Surrogate-model predictions

With ML-predicted r²SCAN+rVV10, we obtain for hexagonal Ta₂AlC(0001) on a rhombohedral MgPSe₃(0001) substrate (remark: this method failed a lab check: work of separation) a work of separation of 3.12 J m⁻².

With ML-predicted r²SCAN+rVV10, we obtain for Fm-3m Ag(111) on R-3m B13C2(01-12) a work of separation of 2.34 J m⁻².

With ML-predicted r²SCAN+rVV10, we obtain for tetragonal AgLaOS(001) on a cubic GeTe(100) substrate a work of separation of 0.94 J m⁻².

With ML-predicted r²SCAN+rVV10, we obtain for AgMg(110) deposited on WSi₂(101) (remark: this method has passed no lab check, and failed one on pairs that react) a work of separation of 2.18 J m⁻².

Calculations on cubic OsSi(100) on a tetragonal SnO₂(100) substrate with ML-predicted r²SCAN+rVV10 yield a work of separation of 2.21 J m⁻².

Calculations on inverse perovskite Ti₃InN(110) on a full-Heusler Co₂FeAl(100) substrate with ML-predicted r²SCAN+rVV10 yield a work of separation of 4.57 J m⁻².

Calculations on full-Heusler Co₂FeGa(111) on a trigonal Pr₂O₃(0001) substrate with ML-predicted r²SCAN+rVV10 (remark: this method failed a lab check: work of separation) yield a work of separation of 2.24 J m⁻².

With ML-predicted r²SCAN+rVV10, we obtain for AlB2-type ThNi₂(10-10) on a rhombohedral GeTe(11-20) substrate (remark: this method failed a lab check: work of separation) a work of separation of 3.05 J m⁻².

Calculations on hexagonal MgB₂(10-11) on a tetragonal PdHg(110) substrate with ML-predicted r²SCAN+rVV10 yield a work of separation of 2.06 J m⁻².

Calculations on Li(110) on CaTiO3(001) (orthorhombic perovskite structure) with ML-predicted r²SCAN+rVV10 (remark: this method failed a lab check: a work of adhesion's change between two substrates) yield a work of separation of 1.28 J m⁻².

Calculations on body-centered cubic W(110) on an orthorhombic SrSi₆N₈(110) substrate with ML-predicted r²SCAN+rVV10 (remark: this method failed a lab check: work of separation) yield a work of separation of 3.73 J m⁻².

With ML-predicted r²SCAN+rVV10, we obtain for TiAl3-type NbGa₃(001) on a tetragonal Pt₂Si(100) substrate a work of separation of 2.86 J m⁻².

Calculations on cubic TiIr₃(111) on a B2 PrHg(111) substrate with ML-predicted r²SCAN+rVV10 yield a work of separation of 3.31 J m⁻².

Calculations on tetragonal Ba₃TiS₅(001) on an orthorhombic ThS₂(100) substrate with ML-predicted r²SCAN+rVV10 yield a work of separation of 1.05 J m⁻².

With ML-predicted r²SCAN+rVV10, we obtain for orthorhombic Pd₃S(001) on a cubic CdTe(110) substrate (remark: this method failed a lab check: work of separation) a work of separation of 1.42 J m⁻².

With ML-predicted r²SCAN+rVV10, we obtain for rhombohedral NaLuS₂(10-14) on a PbFCl-type LaSF(101) substrate a work of separation of 1.07 J m⁻².